{"formula": "Y₂₇Mg₆Sc₂Au", "sg": "P4/mmm", "xc": "ML-DFT-r2SCAN", "G [GPa]": 25.0}
{"formula": "Sm₃Sc₃BiO₄", "sg": "P1", "xc": "ML-r2SCAN+rVV10", "G [GPa]": 46.1}
{"formula": "AlGa3Cu4Ni4Ir4", "sg": "P63mc", "xc": "ML-DFT-r2SCAN", "G [GPa]": 72}
{"formula": "LaSbOF₄", "sg": "Cm", "xc": "ML-DFT-r2SCAN", "G [GPa]": 23.5}
{"formula": "ZrV₂", "sg": "Fd3̄m", "xc": "ML-DFT-r2SCAN", "G [GPa]": 16.5}
{"formula": "Hf₃Al₄Zn", "sg": "Im3̄m", "xc": "ML-DFT-r2SCAN", "G [GPa]": 65}
{"formula": "YScZn3Pt4", "sg": "P2/m", "xc": "ML-DFT-r2SCAN", "G [GPa]": 55}
{"formula": "Hf₂Pd", "sg": "P1̄", "xc": "ML-r2SCAN+rVV10", "G [GPa]": 47.3}
{"formula": "ordered MgW₀.₅Mo₀.₅N₂", "sg": "P6̄m2", "xc": "ML-DFT-r2SCAN", "G [GPa]": 206}
{"formula": "I₂BaLaO₄", "sg": "Cm", "xc": "ML-DFT-r2SCAN", "G [GPa]": 18.5}
{"formula": "Cu₂ZnGa", "sg": "Pmmn", "xc": "ML-DFT-r2SCAN", "G [GPa]": 51}
{"formula": "Na₂Mg₃H₈", "sg": "C2/m", "xc": "ML-DFT-r2SCAN", "G [GPa]": 20.3}
{"formula": "Co₁₀Be₁₁Al₅", "sg": "P4/mmm", "xc": "ML-DFT-r2SCAN", "G [GPa]": 138}
{"formula": "Ti₈Mn₈Fe₇Co", "sg": "Pmmm", "xc": "ML-DFT-r2SCAN", "G [GPa]": 81}
{"formula": "TmCuGe", "sg": "P6₃/mmc", "xc": "ML-DFT-r2SCAN", "G [GPa]": 63}
{"formula": "Sr2Ca(PO4)2", "sg": "R-3m", "xc": "ML-DFT-r2SCAN", "G [GPa]": 47.7}
{"formula": "Ti2RhIr3Zn2", "sg": "Pn-3m", "xc": "ML-DFT-r2SCAN", "G [GPa]": 103}
{"formula": "K₄Y₃Sc₁₂Cu₄Te₂₅", "sg": "I4/mmm", "xc": "ML-DFT-r2SCAN", "G [GPa]": 23.6}
{"formula": "Bi₁₂BO₂₀", "sg": "P2/m", "xc": "ML-DFT-r2SCAN", "G [GPa]": 29.8}
{"formula": "Ti₅Te₄O", "sg": "C2/m", "xc": "ML-DFT-r2SCAN", "G [GPa]": 40.3}
{"formula": "Sc₃In(AsO₄)₄", "sg": "P4̄m2", "xc": "ML-DFT-r2SCAN", "G [GPa]": 72}
{"formula": "CaFe₂WSb(PO₄)₆", "sg": "P1", "xc": "ML-r2SCAN+U", "G [GPa]": 40.1}
{"formula": "ScZr₅Au₆", "sg": "Cm", "xc": "ML-r2SCAN+rVV10", "G [GPa]": 40.5}
{"formula": "ZrNiMg₄", "sg": "Amm2", "xc": "ML-DFT-r2SCAN", "G [GPa]": 29.1}
{"formula": "Ga₃SnB₃Au", "sg": "Cmcm", "xc": "ML-DFT-r2SCAN", "G [GPa]": 44.9}
{"formula": "ordered Sr₀.₅Ca₁.₅TePbO₆", "sg": "C2/m", "xc": "ML-r2SCAN+rVV10", "G [GPa]": 54}
{"formula": "Y₆MgBe₃Te₂", "sg": "C2/m", "xc": "ML-r2SCAN+rVV10", "G [GPa]": 31.8}
{"formula": "Li₂ZrMoO₆", "sg": "R3", "xc": "ML-r2SCAN+U", "G [GPa]": 65}
{"formula": "SbGe₃₂Si₃₁", "sg": "P4̄3m", "xc": "ML-DFT-r2SCAN", "G [GPa]": 52}
{"formula": "Sc₃AlNiRh", "sg": "P2₁/m", "xc": "ML-DFT-r2SCAN", "G [GPa]": 41.1}
{"formula": "KAlTeSe", "sg": "C2/c", "xc": "ML-r2SCAN+rVV10", "G [GPa]": 9.7}
{"formula": "K₂Th₃PoMo₂O₁₅", "sg": "P1̄", "xc": "ML-DFT-r2SCAN", "G [GPa]": 34.0}